These calculated values have been blurred a little, so none is exact

approximate HSE06 predicts that the V<sub>Ga</sub>-V<sub>O</sub> associate in IGZO (P2/m, no. 10) (an ordered alloy) (remark: the host may rearrange around v_Ga–v_O(+2); a lower state of v_Ga–v_O(+2) may be missing; the host may rearrange around v_Ga(0); v_Ga can rearrange into a lower defect) has a binding energy (positive if they attract) (v_Ga(0) + v_O(+2) → v_Ga–v_O(+2)) of 1.63 eV.
approximate HSE06 predicts that Mg on Al's site next to Ti on Al's site in alpha-Al2O3 (R-3c) has a binding energy (positive if they attract) (Mg_Al(-1) + Ti_Al(+1) → Mg_Al–Ti_Al(0)) of 1 eV.
approximate HSE06 predicts that the Ti<sub>Al</sub>-Y<sub>Al</sub> associate in wurtzite aluminum nitride has a binding energy (positive if they attract) (Ti_Al(-1) + Y_Al(0) → Ti_Al–Y_Al(-1)) of 0.04 eV.
approximate HSE06 gives the N<sub>O</sub>-N<sub>O</sub> associate in monoclinic hafnia (P2<sub>1</sub>/c, no. 14) a binding energy (positive if they attract) (between neutral defects) of 1.2 eV.
approximate HSE06 gives the Mo<sub>In</sub>-V<sub>In</sub> associate in bixbyite indium(III) oxide (Ia-3, no. 206) (remark: the host may rearrange around Mo_In–v_In(+3)) a binding energy (positive if they attract) (Mo_In(+3) + v_In(0) → Mo_In–v_In(+3)) of 1.22 eV.
approximate HSE06 gives Ca on La's site next to Ca on La's site in rhombohedral LaAlO3 (R-3c) a binding energy (positive if they attract) (Ca_La(-1) + Ca_La(-1) → Ca_La–Ca_La(-2)) of -0.48 eV.
approximate HSE06 predicts that Pt on Si's site next to interstitial C in diamond cubic Si (Fd-3m) (remark: Pt_Si–C_i can rearrange into a lower defect) has a binding energy (positive if they attract) (Pt_Si(-1) + C_i(0) → Pt_Si–C_i(-1)) of 1.94 eV.
approximate HSE06 predicts that the V<sub>O</sub>-V<sub>O</sub> associate in monoclinic zirconium dioxide has a binding energy (positive if they attract) (v_O(+1) + v_O(+1) → v_O–v_O(+2)) of -0.36 eV.